* Zr3Mn7Fe2 (R-3m): ML-r²SCAN plasma energy ħω_p 1.88 eV
* Ag5Cu2 (C2/c): ML-r²SCAN plasma energy ħω_p 7.84 eV
* ScNi2Al2Si (P6/mmm): ML-r²SCAN plasma energy ħω_p 4.79 eV
* Sr3Rh2Al9 intermetallic (Immm, orthorhombic): ML-r²SCAN plasma energy ħω_p 3.23 eV
* Y2NiIr3Zn4 intermetallic (P-4m2, tetragonal): ML-r²SCAN plasma energy ħω_p 3.70 eV
* La21Zr3Sb24N8 (C2/m): ML-r²SCAN plasma energy ħω_p (r2SCAN) 1.77 eV
* Sc7Fe8Pd7Pt2 intermetallic (Fm-3m, cubic): ML-r²SCAN plasma energy ħω_p (r2SCAN) 2.80 eV
* Cu6GaGe (copper gallium germanide) (P-6m2, hexagonal): ML-r²SCAN plasma energy ħω_p 7.31 eV
* Hf5Te8 (P-3m1): ML-r²SCAN plasma energy ħω_p 2.58 eV
* Tb18CuAl5 intermetallic (P-62m, hexagonal): ML-r²SCAN plasma energy ħω_p 1.72 eV
* CaTbGa5Cu4 intermetallic (Pnma, orthorhombic): ML-r²SCAN plasma energy ħω_p 3.86 eV
* NaCu2TiTe3 (R3m): ML-r²SCAN plasma energy ħω_p 1.21 eV
* Ba2Ni2Rh (R-3m): ML-r²SCAN+rVV10 plasma energy ħω_p 2.83 eV
* ScIr4Si6 (scandium iridium silicide) (I-42m, tetragonal): ML-r²SCAN plasma energy ħω_p 2.93 eV
* NiPd4Sb8Sr (Cmme, orthorhombic): ML-r²SCAN plasma energy ħω_p 3.34 eV
* SrAuHg4 (P-6): ML-r²SCAN plasma energy ħω_p 4.04 eV
* ZrInGaNiRh (F-43m): ML-r²SCAN plasma energy ħω_p 4.14 eV
* La2W3Al9 intermetallic (C2/c, monoclinic): ML-r²SCAN plasma energy ħω_p 2.18 eV
* N2Ru2Zn15 (R-3m, rhombohedral): ML-r²SCAN plasma energy ħω_p 3.09 eV
* ScW2B4 (scandium tungsten boride) (Immm, orthorhombic): ML-r²SCAN plasma energy ħω_p 4.99 eV
* Sc3CoO (scandium cobalt oxide) (I4/mcm, tetragonal): ML-r²SCAN plasma energy ħω_p 1.90 eV
* Zr4ZnGa11 intermetallic (Cmmm, orthorhombic): ML-r²SCAN plasma energy ħω_p 4.48 eV
* Mg10Zn5Ga15Pt6 intermetallic (Pmmn, orthorhombic): ML-r²SCAN plasma energy ħω_p 4.20 eV
* Sc3IrS2 (scandium iridium sulfide) (P-3, trigonal): ML-r²SCAN plasma energy ħω_p 2.39 eV
* AgCu2In3Mg9Sr5 (Cm, monoclinic): ML-r²SCAN plasma energy ħω_p 3.22 eV
* AuBa3DyPt9Zn (P4mm, tetragonal): ML-r²SCAN plasma energy ħω_p 2.86 eV
* CaAg4In2 intermetallic (R-3m, rhombohedral): ML-r²SCAN plasma energy ħω_p 5.82 eV
* Tc2Bi (P63/mmc): an ML model of the bands' velocities (r²SCAN, with PBEsol's spin-orbit correction) plasma energy ħω_p (r2SCAN) 4.20 eV
* Ba2Rh2Au4B (barium rhodium gold boride) (P4/mmm, tetragonal): ML-r²SCAN plasma energy ħω_p 3.57 eV
* YCoIn4 (Pmma): ML-r²SCAN plasma energy ħω_p 2.63 eV
* Zr2OsGe (zirconium osmium germanide) (P21/m, monoclinic): ML-PBEsol, from the Fermi surface average plasma frequency 2.97 eV
* Ba8ZnIn2 intermetallic (C2/m, monoclinic): ML-r²SCAN plasma energy ħω_p 1.30 eV